According to ML-r2SCAN, Ca5Cr4Sb [P4/mmm, no. 123] has a states at the Fermi level of 0.500 per eV per atom.
At the ML-r²SCAN+rVV10 level, La5GeBi2 [Pnma, no. 62] shows a states at the Fermi level of 0.645 per eV per atom.
At the ML-r2SCAN level, Mg2IrB6 [Pbam, no. 55] shows a states at the Fermi level of 0.072 per eV per atom.
According to ML-r2SCAN, Yb2RuC6 [Pbam] has a states at the Fermi level of 0.74 per eV per atom.
According to ML-r²SCAN+rVV10, YAlBi [Cmcm, no. 63] has a states at the Fermi level of 0.376 per eV per atom.
At the ML-r²SCAN+rVV10 level, ZrSI [Pmmn, no. 59] shows a states at the Fermi level of 0.373 per eV per atom.
At the ML-r2SCAN level, Zr3Mn8Ga [R3m, no. 160] shows a states at the Fermi level of 0.73 per eV per atom.
At the ML-r2SCAN level, Ga4Si2Ag4Pd3Au2 [I4/mmm] shows a states at the Fermi level of 0.283 per eV per atom.
At the ML-r2SCAN level, Ti3Ni2 [I4/mmm, no. 139] shows a states at the Fermi level of 0.93 per eV per atom.
According to ML-r2SCAN, CaLu2MgH8 [Cmc2_1, no. 36] has a states at the Fermi level of 0.091 per eV per atom.
At the ML-r2SCAN level, TaIr6InB [F-43m, no. 216] shows a states at the Fermi level of 0.382 per eV per atom.
According to ML-r2SCAN, Ti3Cu3Sb4Au6 [Fm-3m, no. 225] has a states at the Fermi level of 0.391 per eV per atom.
At the ML-r2SCAN level, HfVPtCu [F-43m, no. 216] shows a states at the Fermi level of 0.526 per eV per atom.
At the ML-r2SCAN level, Ca3Hf3Ti3Zn18Rh [P4/mmm, no. 123] shows a states at the Fermi level of 0.441 per eV per atom.
At the ML-r2SCAN level, Ti9MoAu3N8 [P-1, no. 2] shows a states at the Fermi level of 0.451 per eV per atom.
At the ML-r2SCAN level, AgScGaTi2 [P2_1/m, no. 11] shows a states at the Fermi level of 0.467 per eV per atom.
According to ML-r²SCAN+rVV10, GeSb [Cmcm, no. 63] has a states at the Fermi level of 0.287 per eV per atom.
According to ML-r2SCAN, Ti5Ni4O4 [Fmmm, no. 69] has a states at the Fermi level of 0.564 per eV per atom.
At the ML-r2SCAN level, Hf5Ga2C3 [R-3m, no. 166] shows a states at the Fermi level of 0.226 per eV per atom.
According to ML-r2SCAN, SrPt2Al9 [P2/m, no. 10] has a states at the Fermi level of 0.264 per eV per atom.
According to ML-r2SCAN, Nd8Y3Mg29Ge9Ru2 [I4/mmm, no. 139] has a states at the Fermi level of 0.351 per eV per atom.
According to ML-r2SCAN, CaPd2PtGe [P4/nmm, no. 129] has a states at the Fermi level of 0.339 per eV per atom.
At the ML-r2SCAN level, ZrNi2Zn [Fm-3m, no. 225] shows a states at the Fermi level of 0.672 per eV per atom.
According to ML-r2SCAN, TiCu6Al6 [Immm] has a states at the Fermi level of 0.283 per eV per atom.
According to ML-r2SCAN, Cr8Ru [I4/mmm] has a states at the Fermi level of 0.391 per eV per atom.
According to ML-r2SCAN, La3ZnSn [C2/m] has a states at the Fermi level of 0.72 per eV per atom.
According to ML-r²SCAN+rVV10, Sr2LaYS4 [P2/m] has a states at the Fermi level of 0.367 per eV per atom.
According to ML-r2SCAN, Ta2Co2Ag [P4/mbm] has a states at the Fermi level of 0.578 per eV per atom.
At the ML-r2SCAN level, IrZrRhNi [F-43m, no. 216] shows a states at the Fermi level of 0.693 per eV per atom.
According to ML-r2SCAN, Mn2ZnGe2 [Pmma, no. 51] has a states at the Fermi level of 0.366 per eV per atom.
According to ML-r2SCAN, Sr6Ga5 [Immm, no. 71] has a states at the Fermi level of 0.484 per eV per atom.
According to ML-r²SCAN+rVV10, Mn2SnTe3 [P-3m1, no. 164] has a states at the Fermi level of 0.312 per eV per atom.